| Crystal | Symmetry | System | Functional | r2SCAN-calculated nitrogen adsorption energy ΔE_N [eV] |
|---|---|---|---|---|
| CaPr₂Au₂ | #65 | (010)-oriented surface | ML-DFT (r2SCAN) | -1.6 |